Estimates for ideal, clean interfaces

Formula  Functional  Remark  Work of separation [J/m²]
Pnma Ni3B(010) on Fm-3m Cu(110)  estimated r2SCAN+rVV10  -  4.13
I4/mmm In(001) on Pm-3m TbZn(110)  estimated r2SCAN+rVV10  -  1.78
Pm-3m FeNi3(100) on I4/mmm SrO2(001)  estimated r2SCAN+rVV10  this method failed a lab check: work of separation  4.04
CuS(0001) (P63/mmc)/VB(111) (Cmcm) interface  estimated r2SCAN+rVV10  -  2.41
Pt2B(0001) (P63/mmc)/TiAl3(112) (I4/mmm) interface  estimated r2SCAN+rVV10  -  4.1
CuRhO2(10-14) (R-3m)/AlP(110) (F-43m) interface  estimated r2SCAN+rVV10  -  2.16
I-42m V3S(100) on P6/mmm ZrB2(10-11)  estimated r2SCAN+rVV10  -  3.55
Ga(001) (Cmce)/Hf5Ge3(0001) (P63/mcm) interface  estimated r2SCAN+rVV10  -  3.27